# Output of a DFT surrogate

ML-r2SCAN meta-GGA gives Mg4CdTe5 in P3m1 a bulk modulus B0 of 38.1 GPa. ML-DFT (PBEsol) predicts that Ti4WPd3 in Im-3m has a bulk modulus B0 of 183 GPa. ML-r2SCAN meta-GGA gives LiMg4Bi(PO4)4 in P-1 a bulk modulus B0 of 96 GPa. ML-r2SCAN meta-GGA predicts that Ba3Ca7Cd7Ga7AsPt in P63mc has a bulk modulus B0 of 44.4 GPa.